# Approximate values from a learned model for real and hypothetical materials (not simulated directly)

[ML-r²SCAN+rVV10 with HSE06 band edges] SrSi6N8(110) on a cubic copper(I) iodide (100) substrate: E_v(SrSi6N8) - E_v(CuI) = -1.46 eV
[ML-r2SCAN meta-GGA] LaLuH2 (R-3m), (0001) surface: surface energy σ = 0.86 J/m2
[ML-r2SCAN meta-GGA] GaMgInS4 (P-1, triclinic) (remark: without LO-TO splitting): ω_max(Γ) = 391 cm^-1
[ML-r²SCAN+rVV10] cerium(001) on an anatase-type titanium dioxide (001) substrate (remark: this method failed a lab check): work of separation = 2.44 J/m2
[ML-r2SCAN meta-GGA] W (Pm-3n), dilute Mo solute: dissolution energy from the elemental solute = 0.04 eV
[ML-r²SCAN with hybrid band edges] a-Sc0.5Ti0.5O1.27N0.32/gallium nitride insulator-semiconductor interface (remark: a learned potential made the glass; this method failed a lab check): conduction band offset (Sc0.5Ti0.5O1.27N0.32 relative to GaN) = 0.61 eV
[ML-r2SCAN meta-GGA] film of PbMn on a-HfSiO4 (remark: a learned potential made the glass): unrelaxed interfacial separation energy per unit area = 0.11 J/m2
[ML-r2SCAN meta-GGA] Cs2SrP4O12 (I-4): electronic part of the relative permittivity (ε_el) = 2.39